## Al₄Ni₃PdSr₂ (P4̄m2)
ML-r2SCAN meta-GGA results
wavelength of the reflectance dip: 548 nm

## VTiCSe (P-3m1)
ML-r2SCAN meta-GGA results
wavelength of the reflectance dip: 445 nm

## Zr4Si4Ru7Pt (C2/m)
ML-r2SCAN meta-GGA results
wavelength of the reflectance dip: 549 nm

## AsLa₈O₃Te₄ (R3̄m)
ML-r2SCAN+rVV10 results
wavelength of the reflectance dip: 578 nm

## AuGa₂IrMg₂Sc₂ (F4̄3m)
ML-r2SCAN meta-GGA results
wavelength of the reflectance dip: 518 nm

## calcium monocarbide (CaC) (C2/m)
ML-r2SCAN meta-GGA results
wavelength of the reflectance dip: 438 nm

## Nb₄Pd₄S₃Se₉ (R3̄m)
ML-r2SCAN+rVV10 results
wavelength of the reflectance dip: 559 nm

## Ga2NiRuSn4 (Amm2)
ML-r2SCAN meta-GGA results
wavelength of the reflectance dip: 504 nm